Estimates, from a fitted model

Columns: ML-estimated fundamental band gap [electron volts]; ML-estimated polycrystalline bulk modulus [GPa]; ML-estimated volume per atom [Å³]
Ga6 Mo1 O12 3.5 150 11.23
Br6 Rb2 Se1 2.1 16 32.4
V<sub>0.38</sub>Mo<sub>0.62</sub>S<sub>2</sub> 1.1 57 17.31
Tb4SiO8 5.6 160 13.43
AgTbSnSe4 1.1 50 26.1
Cd1 Ge1 Rb2 S4 3.2 23 27.7
Bi2Te2.46S0.54 0.25 37 32.3
Ba2 Se2 Si1 Te2 2.1 29 33.2
As1 Lu1 Se1 Zn1 1.4 64 22.9
O11 Se4 Sm2 (C2/c, monoclinic) 4.5 47 14.61
Cl4 Gd2 Se1 3.9 49 24.3
Ga<sub>2</sub>FeS<sub>3.95</sub>Se<sub>0.05</sub> (Fd-3m, cubic) 1.7 56 19.81
Dy0.9Tb0.1ClO 5.5 90 17.10
Rb<sub>1.54</sub>Cu<sub>0.14</sub>Ti<sub>7.86</sub>O<sub>16</sub> 3.0 140 12.50
SrFeI<sub>0.9</sub>Cl<sub>0.1</sub>O<sub>2</sub> 2.0 55 19.67
K0.04Rb0.96IrSe2O8 2.6 30 15.42